Crystal	Symmetry	Method	Result
ZrZn2Ni2IrPd5	I-4m2	ML-r2SCAN	predicted band-gap energy 0.00 eV
Sc2Al3Re3Mo3As3	P63/m	ML-r2SCAN	E_f -0.46 eV/atom
Na4Ni3Mn(PO4)4	Pm	ML-r²SCAN+U, with HSE06's ε∞	static k value 8.2
SrY2H4O2	I4/mmm	ML-r2SCAN	hole effective mass mp* 0.44 m_0